A fitted model's guesses for materials that may not exist:

With ML-r²SCAN, we obtain for Rb2CdSnS4 (C2/c, no. 15) a minimum lattice thermal conductivity of 0.373 W/(m K).

Calculations on Na5LaW4O16 (I41/a, no. 88) with ML-r²SCAN yield a minimum lattice thermal conductivity of 0.712 W/(m K).

Calculations on Sr6As2P3Se (C2/m, no. 12) with ML-r2SCAN+rVV10 yield a minimum lattice thermal conductivity of 0.569 W/(m K).

Calculations on BaAg2ZnF8 (P-1, no. 2) with ML-r²SCAN yield a minimum lattice thermal conductivity of 0.686 W/(m K).

Calculations on YTiMo4 (I4mm, no. 107) with ML-r²SCAN (remark: probably metallic, and in good metals electrons carry most of the heat) yield a minimum lattice thermal conductivity of 0.84 W/(m K).

Calculations on SrRhRuPt2 (P4/nmm, no. 129) with ML-r²SCAN (remark: probably metallic, and in good metals electrons carry most of the heat) yield a minimum lattice thermal conductivity of 0.708 W/(m K).

Calculations on Sr3Cu15Pd7Pt2 (Cmcm) with ML-r²SCAN (remark: probably metallic, and in good metals electrons carry most of the heat) yield a minimum lattice thermal conductivity of 0.790 W/(m K).

Calculations on Hf3TiZn2 (P4/mmm, no. 123) with ML-r²SCAN (remark: probably metallic, and in good metals electrons carry most of the heat) yield a minimum lattice thermal conductivity of 0.668 W/(m K).